Surrogate-model predictions for possibly hypothetical materials

With ML-r²SCAN, we obtain for Li3Al3Si2H14 (P21) (at 300 K) a lattice thermal conductivity without isotope scattering of 1.5 W/(m K).